Rough figures, taken from calculations and perturbed at random

Formula  Symmetry  System  Method  Result
monoclinic HfO2  -  single N atom replacing O paired with a vacant O site at nearest-neighbour distance  approximate HSE06  transition level above valence band (+1/0) 4.12 eV
4H-SiC  -  Be on Si's site  approximate HSE06  transition level below conduction band (-1/-2) 2.1 eV
alpha-Al2O3  R-3c  V_O-V_O complex  approximate HSE06  transition level above valence band (+2/+1) 3.26 eV